crystal; space group; system; method; ionization energy [eV]
dicalcium ferrite (Ca2Fe2O5); Ima2; (110) slab, from the bulk band edges; ML-HSE06; 4.70
MoScO4; Cmmm; (111) slab, from the bulk band edges; ML-HSE06; 6.08